Crystal  Symmetry  System  Functional  Remark  Result
FeCo2Si on 4H-SiC(000-1)  -  -  ML-r2SCAN  -  interface energy 3.01 J/m^2
amorphous Ga36Se35Te29  -  -  ML-r2SCAN+rVV10  a learned potential made the glass  density 5.04 g/cm^3
a-SiO2/a-HfO2 (oxide layer: 75% Sc + 25% Ge)  -  -  ML-r2SCAN  a learned potential made the glass; this method failed a lab check; the HfO2 is largely crystalline  ΔVth -0.119 V
VPb15S48 (1-10)  P1, triclinic  from the bulk band edges  ML-r2SCAN  -  IP 4.88 eV